Formula	Symmetry	System	Functional	Remark	Result
NdSCl	P21/c	-	ML-r²SCAN+rVV10	-	conduction-band effective mass 1.08 m0
β-Ga$_2$O$_3$(100)–Y$_5$Ge$_3$ interface	-	-	ML-r²SCAN with HSE06 band edges	this method failed a lab check	n-type SBH 0.06 eV
Mg$_3$(HPO$_4$)(TeO$_3$)$_2$·H$_2$O (010)	P-1, no. 2	from the bulk band edges	ML-r2SCAN meta-GGA	-	IP 6.88 eV
I4/mmm Sr3Ti2O7(001) on F-43m BN(110)	-	-	ML-r²SCAN+rVV10	this method failed a lab check	work of separation 0.87 J/m²
VPd$_6$Zn$_5$	Cmmm, no. 65	-	ML-r2SCAN meta-GGA	-	plasma energy ħω_p 2.85 eV
CaMoF5	C2/c	-	ML-r²SCAN+U	-	hole effective mass m$_p$* 11.8 m0
cubic NaCl(100) on a cubic VFeSb(110) substrate	-	-	ML-r²SCAN+rVV10 with HSE06 band edges	-	valence band offset of the film with respect to the substrate -4.36 eV
SrY2O4	Cmcm	Sr vacancy	ML-HSE06 hybrid DFT	further charges may be stable	charge-state transition level (+/0) referenced to the VBM 0.88 eV
MgZnBeO$_3$	P1, no. 1	O$_{i}$	ML-r²SCAN with HSE06 band edges	further charges may be stable	charge-state transition level (+/0) referenced to the VBM 0.76 eV
Al$_{0.5625}$Ga$_{0.4375}$As$_{0.4375}$Sb$_{0.5625}$–Al$_x$Ga$_{1-x}$As (x = 0.875) heterointerface, coherently strained to (001)-oriented GaAs	-	-	ML-HSE06 + SOC	this method failed a lab check	valence band offset of the first layer with respect to the second layer 1.02 eV
Na$_2$AsTe$_2$	P2$_1$2$_1$2$_1$, no. 19	-	ML-HSE06 hybrid DFT	-	estimated band gap 1.68 eV
ordered ZnSe$_{0.5}$Te$_{0.5}$	P-4m2, no. 115	-	ML-r2SCAN meta-GGA	without LO-TO splitting	top zone-centre optical mode 206 cm⁻¹
melt-quenched amorphous Ti$_{0.59}$Sc$_{0.41}$O$_{1.795}$	-	-	ML-r²SCAN+rVV10	a learned potential made the glass	ΔE$_f$ -3.51 eV per atom
Rh5Tl3	Cmcm	(110) surface	ML-r2SCAN meta-GGA	-	work function φ 4.25 eV
1L-MoSSe (Se side down)/ZrSiSe	-	-	ML-r²SCAN+rVV10 with HSE06 band edges	this method failed a lab check	n-type SBH 1.35 eV
Na$_x$Ag$_{1-x}$NbO$_3$ (x = 0.5)–YGaO$_3$ heterointerface, coherently strained to (001)-oriented SrTiO$_3$	-	-	an ML model of a dielectric-dependent hybrid + SOC	this method failed a lab check	valence band offset of the first layer with respect to the second layer 0.94 eV